Values estimated by a neural network for materials that may not exist.

Compound; Space group; Theory; Estimated energy band gap [eV]
Cs2GeSi; I-4c2, no. 120; ML-DFT (r2SCAN); 1.46